Estimated by a model fitted to DFT

Se on Si's site next to interstitial Na in diamond cubic Si (Fd-3m) was studied in ML-hybrid DFT (HSE06), where its pair binding energy for neutral pair from neutral constituents (positive means attraction) equals 0.57 eV. Within ML-hybrid DFT (HSE06), a gold–bismuth defect pair (Au(Ge)–Bi(Ge)) in alpha-germanium is found to have a pair binding energy for Fermi energy at the valence band edge (positive means attraction) of 0.36 eV. Within ML-hybrid DFT (HSE06), a carbon–fluorine defect pair (C(i)–F(i)) in monoclinic zirconium oxide (P2_1/c, monoclinic) is found to have a pair binding energy for Fermi energy at mid-gap (positive means attraction) of 1.39 eV. Within estimated hybrid DFT (HSE06), a zinc–carbon defect pair (Zn(Ti)–C(i)) in tetragonal strontium titanium oxide (I4/mcm, tetragonal) is found to have a pair binding energy for neutral pair from neutral constituents (positive means attraction) of 4.5 eV. A selenium–hydrogen defect pair (Se(S)–H(i)) in 2H-tungsten disulphide (P6_3/mmc, hexagonal) was studied in ML-hybrid DFT (HSE06), where its pair binding energy for Fermi energy at the conduction band edge (positive means attraction) equals 0.06 eV. A nitrogen–sodium defect pair (N(O)–Na(i)) in rutile germanium oxide (P4_2/mnm, tetragonal) was studied in ML-estimated hybrid DFT (HSE06), where its pair binding energy for neutral pair from neutral constituents (positive means attraction) equals 2.15 eV. Interstitial N next to interstitial vanadium (V, which isn't a vacancy) in monoclinic HfO2 (P21/c) was studied in ML-estimated hybrid DFT (HSE06), where its pair binding energy for N(i)^{•} + vanadium(i)^{•••} -> (N(i)–vanadium(i))^{••••} (positive means attraction) equals -0.16 eV. Within ML-predicted hybrid DFT (HSE06), a potassium–zirconium defect pair (K(Al)–Zr(Al)) in wurtzite aluminium nitride is found to have a pair binding energy for K(Al)^{×} + Zr(Al)^{•} -> (K(Al)–Zr(Al))^{•} (positive means attraction) of 0.5 eV. Within ML-hybrid DFT (HSE06), a copper–hydrogen defect pair (Cu(i)–H(i)) in α-quartz silicon dioxide (P3_221, trigonal) is found to have a pair binding energy for neutral pair from neutral constituents (positive means attraction) of 4.11 eV. A manganese–zinc defect pair (Mn(Ga)–Zn(Ga)) in α-gallium(III) nitride was studied in estimated hybrid DFT (HSE06), where its pair binding energy for neutral pair from neutral constituents (positive means attraction) equals 1.19 eV. A gallium–hafnium defect pair (Ga(P)–Hf(Ga)) in zincblende gallium(III) phosphide (F-43m, cubic) was studied in ML-estimated hybrid DFT (HSE06), where its pair binding energy for Ga(P)^{•} + Hf(Ga)^{•} -> (Ga(P)–Hf(Ga))^{••} (positive means attraction) equals -0.1 eV. Within surrogate hybrid DFT (HSE06), an aluminum–gold defect pair (Al(Si)–Au(C)) in 4H-carborundum is found to have a pair binding energy for Fermi energy at mid-gap (positive means attraction) of 0.6 eV. Within estimated hybrid DFT (HSE06), a fluorine–tin defect pair (F(O)–Sn(Al)) in α-aluminium oxide (R-3c, rhombohedral) is found to have a pair binding energy for F(O)′ + Sn(Al)′ + 2 e⁻ -> (F(O)–Sn(Al))′′′′ (positive means attraction) of 2.16 eV. A sodium–oxygen defect pair (Na(i)–O(i)) in beta-trisilicon tetranitride (P6_3/m, hexagonal) was studied in ML-predicted hybrid DFT (HSE06), where its pair binding energy for Na(i)^{•} + O(i)′′ -> (Na(i)–O(i))′ (positive means attraction) equals 2.04 eV. Within estimated hybrid DFT (HSE06), an antimony–lithium defect pair (Sb(C)–Li(i)) in diamond (carbon) is found to have a pair binding energy for Fermi energy at mid-gap (positive means attraction) of -0.72 eV. Cl on S's site next to Hf on Mo's site in 2H-MoS2 (P63/mmc) was studied in estimated hybrid DFT (HSE06), where its pair binding energy for Cl(S)^{•} + Hf(Mo)′′ -> (Cl(S)–Hf(Mo))′ (positive means attraction) equals 1.37 eV. A barium–silicon defect pair (Ba(Hf)–Si(Hf)) in monoclinic ordered Hf0.5Zr0.5O2 (Pc, monoclinic) (an ordered alloy) was studied in ML-hybrid DFT (HSE06), where its pair binding energy for Ba(Hf)′′ + Si(Hf)^{×} -> (Ba(Hf)–Si(Hf))′′ (positive means attraction) equals 1.07 eV. A magnesium–tantalum defect pair (Mg(Ga)–Ta(Ga)) in zincblende gallium(III) arsenide was studied in ML-predicted hybrid DFT (HSE06), where its pair binding energy for Fermi energy at mid-gap (positive means attraction) equals 0.52 eV. An iron–vacancy defect pair (Fe(In)–V(In)) in ZB indium(III) phosphide was studied in ML-estimated hybrid DFT (HSE06), where its pair binding energy for Fe(In)^{×} + V(In)^{×} -> (Fe(In)–V(In))^{×} (positive means attraction) equals 0.23 eV. A hafnium–lithium defect pair (Hf(Ga)–Li(i)) in beta-gallia was studied in surrogate hybrid DFT (HSE06), where its pair binding energy for neutral pair from neutral constituents (positive means attraction) equals -0.39 eV. Within ML-hybrid DFT (HSE06), an antimony–vacancy defect pair (Sb(Mg)–V(Mg)) in B1 magnesia is found to have a pair binding energy for neutral pair from neutral constituents (positive means attraction) of 8.56 eV. Within surrogate hybrid DFT (HSE06), an iron–sodium defect pair (Fe(In)–Na(i)) in c-indium sesquioxide is found to have a pair binding energy for Fe(In)^{•} + Na(i)^{•} -> (Fe(In)–Na(i))^{••} (positive means attraction) of -0.2 eV. A selenium–carbon defect pair (Se(N)–C(i)) in h-boron nitride (P6_3/mmc, hexagonal) was studied in surrogate hybrid DFT (HSE06), where its pair binding energy for Fermi energy at the conduction band edge (positive means attraction) equals 2.88 eV. Within ML-estimated hybrid DFT (HSE06), Si on O's site next to Sr on Y's site in cubic Y2O3 (Ia-3) is found to have a pair binding energy for Si(O)′ + Sr(Y)′ -> (Si(O)–Sr(Y))′′ (positive means attraction) of -0.11 eV. A vacancy of La next to interstitial Ni in rhombohedral LaAlO3 (R-3c) was studied in ML-predicted hybrid DFT (HSE06), where its pair binding energy for V(La)′′ + Ni(i)^{•••} -> (V(La)–Ni(i))^{•} (positive means attraction) equals 4.33 eV. B on Zn's site next to Si on O's site in InGaZnO4 (P2/m) (an ordered alloy) was studied in surrogate hybrid DFT (HSE06), where its pair binding energy for Fermi energy at the valence band edge (positive means attraction) equals 0.12 eV. Within ML-predicted hybrid DFT (HSE06), a gallium–hafnium defect pair (Ga(O)–Hf(Ti)) in rutile (titania) is found to have a pair binding energy for Ga(O)^{•••} + Hf(Ti)^{×} -> (Ga(O)–Hf(Ti))^{•••} (positive means attraction) of 0.01 eV. Within ML-hybrid DFT (HSE06), C on O's site next to Mo on Zr's site in ZrSiO4 (I41/amd) is found to have a pair binding energy for C(O)^{••} + Mo(Zr)^{••} -> (C(O)–Mo(Zr))^{••••} (positive means attraction) of -0.19 eV. Within ML-predicted hybrid DFT (HSE06), a fluorine–zinc defect pair (F(O)–Zn(i)) in wurtzite zinc(II) oxide is found to have a pair binding energy for Fermi energy at the conduction band edge (positive means attraction) of -0.36 eV. Si on W's site next to interstitial N in 2H-WSe2 (P63/mmc) was studied in ML-predicted hybrid DFT (HSE06), where its pair binding energy for neutral pair from neutral constituents (positive means attraction) equals 2.08 eV. An aluminum–sulfur defect pair (Al(La)–S(O)) in A-lanthanum(III) oxide was studied in surrogate hybrid DFT (HSE06), where its pair binding energy for Al(La)^{×} + S(O)^{••••••••} -> (Al(La)–S(O))^{••••••••} (positive means attraction) equals 1.87 eV. Within ML-hybrid DFT (HSE06), a boron–vacancy defect pair (B(Ce)–V(Ce)) in fluorite cerium(IV) oxide is found to have a pair binding energy for B(Ce)′ + V(Ce)′′ -> (B(Ce)–V(Ce))′′′ (positive means attraction) of 0.87 eV.